Neither calculated nor measured, every value below is a machine-learned model's estimate of what the named method would find. Some random noise has been added.

Question: For a film of Sr(001) on YSi(010) with 0.81 ML of B at the interface (remark: this method has passed no lab check, and failed one on pairs that react), what is the relaxed work of separation (cost per unit area of detaching the film, with the impurity on the more favourable face) in ML-r2SCAN+rVV10? Answer: 1.4 J/m^2.
Within ML-r²SCAN, the relaxed work of adhesion for W(110)/V2C(111) with an amount of O equivalent to 0.62 ML between film and substrate (remark: not checked against measurements) comes to 1.87 J/m^2.
We consider Nb(110)/Ta-terminated Ta2B(001) with Mg at 0.56 monolayer coverage between film and substrate (remark: this method has passed no lab check, and failed one on pairs that react), for which the ML-r2SCAN+rVV10 relaxed separation work is 2.3 J/m^2.
Question: For the interface between Nb(110) and HfSi(210) containing 5.7 atoms/nm² of P (remark: this method has passed no lab check, and failed one on pairs that react), what is the impurity-modified work of separation in ML-r2SCAN+rVV10? Answer: 2.7 J/m^2.
For the interface between K(110) and B-terminated Ta2B(001) containing C at 1.43 monolayer coverage (remark: not checked against measurements), the ML-r²SCAN separation energy per unit area (after relaxation, impurity kept on the side that minimizes the energy) is about 1.05 J/m^2.
The table lists the ML-r²SCAN relaxed work of separation (cost per unit area of detaching the film, with the impurity on the more favourable face) for the Os(0001)/Pd2Si(11-21) junction incorporating 9.4 atoms/nm² of B (remark: not checked against measurements) as 3.6 J/m^2.
